Estimated by a model fitted to DFT

P4/mcc NbTe4(111) on Fm-3m Pb(111) by ML-estimated r2SCAN+rVV10 -> interfacial work of separation 0.72 J/m2
trigonal SrMg2Sb2(0001) with a cubic YH2(111) overlayer by ML-estimated r2SCAN+rVV10 (remark: this method failed a lab check: work of separation) -> interfacial work of separation 0.85 J/m2
NaCl-type GdSb(100) with a tetragonal Fe2B(001) overlayer by ML-estimated r2SCAN+rVV10 -> interfacial work of separation 2.6 J/m2
cubic LuNiSb(110) with a tetragonal CuAlS2(110) overlayer by ML-estimated r2SCAN+rVV10 -> interfacial work of separation 1.32 J/m2
rhombohedral Sb(01-15) with an orthorhombic Nb3B4(101) overlayer by ML-estimated r2SCAN+rVV10 -> interfacial work of separation 2.36 J/m2
Pd(001)–YSi(010) interface by ML-estimated r2SCAN+rVV10 (remark: this method has passed no lab check, and failed one on pairs that react) -> interfacial work of separation 3.74 J/m2
Pb(111)–K-terminated KMgF3(001) interface by ML-estimated r2SCAN+rVV10 (remark: this method failed a lab check: a work of adhesion's change between two substrates) -> interfacial work of separation 0.23 J/m2
cubic ZnSe(110) with an orthorhombic ZrPtGe(001) overlayer by ML-estimated r2SCAN+rVV10 (remark: this method failed a lab check: work of separation) -> interfacial work of separation 1.14 J/m2
AgMg(110)–KCl(001) interface by ML-estimated r2SCAN+rVV10 (remark: this method failed a lab check: a work of adhesion's change between two substrates) -> interfacial work of separation 0.34 J/m2
Fd-3m LuIr2(111) on C2/c ZnSiO3(100) by ML-estimated r2SCAN+rVV10 (remark: this method failed a lab check: work of separation) -> interfacial work of separation 3.44 J/m2
P3121 AlPO4(10-10) on R-3c ScBO3(10-11) by ML-estimated r2SCAN+rVV10 -> interfacial work of separation 1.65 J/m2
NaCl-type TmN(100) with a hexagonal Nb3Se4(10-10) overlayer by ML-estimated r2SCAN+rVV10 (remark: this method failed a lab check: work of separation) -> interfacial work of separation 1.67 J/m2